ML-r²SCAN+rVV10 gives C₂₂H₃₄Ag₂I₂O₄S₄ in C2/m, #12 a hole mass of 5.4 m₀. ML-r²SCAN gives the (110) surface of RaAuSF in Cmme (from the bulk band edges) an ionization energy of 3.87 eV. ML-r²SCAN predicts that a-Si–Mg–Al–O (20.7 at.% Si, 16 at.% Mg, 2.3 at.% Al and 60.9 at.% O) (remark: a learned potential made the glass) has an energy of formation per atom of -2.94 eV atom⁻¹. ML-r²SCAN predicts that a stack with a mixed oxide of tungsten (75%) and cesium (25%) between amorphous SiO₂ and amorphous HfO₂ (remark: a learned potential made the glass; this method failed a lab check; the HfO2 is largely crystalline) has a V_th shift of -0.861 V. ML-r²SCAN+U predicts that Ca₆La₂Ti₃Mn₂O₁₇ in C2/c, #15 has a hole mass of 10.4 m₀. ML-r²SCAN gives VSnP₂ (vanadium tin phosphide) in P6₃/mmc, #194 an orientation-averaged linear expansion coefficient α(300 K) of 11.2 10⁻⁶/K. ML-HSE06 gives intermetallic Mg₆SnBi₃ in P3, #143 a predicted band gap of 0.00 eV. ML-r²SCAN+rVV10 with HSE06 band edges predicts that Fm-3m ScAs(100) on I-4 BAsO4(100) (remark: this method failed a lab check) has an n-SBH of 0.53 eV. ML-r²SCAN+rVV10 predicts that a-Si₁₄Ti₁₃.₇Ge₅.₇O₆₆.₇ (remark: a learned potential made the glass) has a gravimetric density of 3.00 g/cm^3. ML-r²SCAN+rVV10 with HSE06 band edges gives ML GaTe supported on Ag(110) (remark: this method failed a lab check) an n-SBH of 0.39 eV. ML-r²SCAN predicts that the (001) surface plane of Ti₃W₄B₈ (titanium tungsten boride) in Imm2, #44 has a work function of 4.29 eV. ML-r²SCAN+rVV10 gives the (20-21) surface plane of ordered Mg₂In₀.₇₅Ga₀.₂₅AgSe₄ in P-3m1, #164 an E_surf of 0.57 J/m2.